The numbers that follow are not calculations or measurements: all are machine-learned estimates of what the specified method would give. Some random noise has been added.

Note on zinc-blende ZnSe with the Na_i defect sitting right next to an extra Mn atom between lattice sites: pairing energy (isolated neutral defects minus neutral pair, positive if bound) with ML-HSE06 is about 0.9 eV.
With exchange and correlation described by ML-HSE06, the neutral complex binding energy for the Nb interstitial immediately neighbouring a single Sc atom replacing Ga in zinc-blende GaSb is 0.9 eV.
The ML-HSE06 data give the pair binding energy (neutral charge states, negative if unbound) for one Fe atom in an interstitial position with Ni substituting for Hf as its nearest neighbour in monoclinic HfO2 as 6.0 eV.
ML-HSE06 predicts the pair binding energy for SnO2 with vanadium at an interstitial site sitting right next to the Na-on-Sn substitution (remark: all defects neutral) to be 7.1 eV.
System: Te at a site normally held by As adjacent to Sb substituting for As in In0.5Ga0.5As, with In and Ga in alternate (001) planes (the real alloy is mostly random); functional: ML-HSE06; pair binding strength (energy by which the neutral pair lies below its separate neutral constituents): 0.5 eV.
Note that the ML-HSE06 pair binding energy (neutral charge states, negative if unbound) for substitutional S on the O site and the Br-on-O substitution in adjacent positions in the SnO2 (P42/mnm) lattice is 0.0 eV.
Evaluating the neutral complex binding energy for Pt substituting for Sn immediately neighbouring interstitial Ru in SnO with ML-HSE06 gives about 2.0 eV.
